Output of a DFT surrogate for known or invented materials (not simulated directly):

TmCoO₃ (thulium cobaltite) (space group P6₃cm, No. 185) was studied in ML-HSE06 (remark: 4f levels left out), where its predicted band gap equals 3.10 eV. amorphous SiO₂-Sc₂O₃ (25 mol% Sc₂O₃, balance SiO₂) was studied in ML-r²SCAN+rVV10 (remark: a learned potential made the glass), where its density equals 2.84 g/cm³. Within ML-r²SCAN, quasi-harmonic to first order, Pt₂Mo (space group Immm, No. 71) is found to have a mean linear thermal expansion at 300 K by r2SCAN of 7.9 10⁻⁶/K. Within ML-r²SCAN+rVV10, the InP (100) (F4̄3m)/Cu₂HgSiS₄ (110) (Pmn2₁) interface (remark: this method failed a lab check) is found to have a work of separation of 0.73 J/m². the BiZnP₅O₈(1 0 0) surface (space group Fm3̄m, No. 225) (from the bulk band edges) was studied in ML-HSE06, where its ionization energy equals 6.28 eV. Within ML-r²SCAN+rVV10, amorphous ZrO₂-doped Ta₂O₅ (5.8 mol% ZrO₂) (remark: a learned potential made the glass) is found to have a density of 7.44 g/cm³. Within ML-r²SCAN, quasi-harmonic to first order, SnHfH (space group P4₂nm, No. 102) is found to have a mean linear thermal expansion at 300 K by r2SCAN of 10.0 10⁻⁶/K. The (110) surface of CaNb4CdO12 (space group P-1) (from the bulk band edges) was studied in ML-HSE06, where its ionization energy equals 8.18 eV. Within ML-r²SCAN+rVV10 with HSE06 band edges, SiGe (110) (F4̄3m) on ZnS (0001)A (P6₃mc), fit 2 is found to have a valence offset (film less substrate) of 1.77 eV. Within ML-HSE06, the RbSbO₃(0001) surface (space group P3̄1c, No. 163) (from the bulk band edges) is found to have an ionization energy of 4.69 eV. Within ML-r2SCAN, a neutral Au monovacancy (VAu) in AuCuIr (space group R3̄m, No. 166) (gold-rich environment) is found to have a formation energy of 0.73 eV. amorphous Ni₉₀Si₅P₅ was studied in ML-r2SCAN (remark: a learned potential made the glass), where its formation energy equals -0.03 eV/atom. A Cl-on-O substitution (ClO) in Hf₂Ba₃O₇ (space group Fmm2, No. 42) was studied in ML-r²SCAN with HSE06 band edges (remark: further charges may be stable), where its transition level above valence band (+1/0) equals 5.02 eV. Within ML-HSE06 + spin-orbit coupling, AlₓGa₁₋ₓAs (x = 0.25)/GaAs₁₋ₓSbₓ (x = 0.8125), strained to Ge (110) (remark: this method failed a lab check) is found to have a hole barrier from the first layer into the second of -1.17 eV. C on Sb's site in ScPtSb (space group F-43m) (in the growth that favours it most) was studied in ML-r²SCAN with HSE06 band edges (remark: further charges may be stable), where its formation energy with Fermi level in mid gap equals 4.47 eV. Within ML-r²SCAN with hybrid band edges, the a-In₂O₃/AlGaAs₂ interface (remark: a learned potential made the glass; this method failed a lab check) is found to have an electron barrier of -1.85 eV. Within ML-r2SCAN, a pair of Zn_Pd and Pd_Zn antisite defects in ZnPd₂Hf (space group Pmmn, No. 59) (charge: 0) is found to have an energy to exchange two nearby atoms of 0.77 eV. Within ML-r²SCAN+rVV10, the (310) surface of In3SbSe2S (space group Cm) is found to have a surface energy of 0.50 J/m2. Within ML-HSE06 + spin-orbit coupling, AlAs₁₋ₓPₓ (x = 0.3125)/GaSb, strained to GaAs (001) (remark: this method failed a lab check) is found to have an electron barrier from the first layer into the second of 0.25 eV. amorphous Se₄₂Te₂₉Ge₂₁Ga₈ was studied in ML-HSE06 (remark: a learned potential made the glass), where its predicted gap without tail states equals 1.68 eV. Au₅PdSc₆ (space group Cmmm, No. 65) was studied in ML-r2SCAN, where its formation energy equals -0.86 eV/atom. Within ML-r2SCAN, La3Ge2Te (space group P63/mmc) is found to have a formation energy of -1.25 eV/atom. Al8Si15Sb9 (space group P-4m2) was studied in ML-r²SCAN, quasi-harmonic to first order, where its mean linear thermal expansion at 300 K by r2SCAN equals 4.3 10⁻⁶/K. ScHgB (space group R-3m) was studied in ML-r2SCAN, where its shear modulus equals 52 GPa.